Machine-learning estimates, not calculations

## 3C-SiC [F-43m], In_C-O_C complex
estimated HSE06 results
binding energy of the +2 complex: 0.85 eV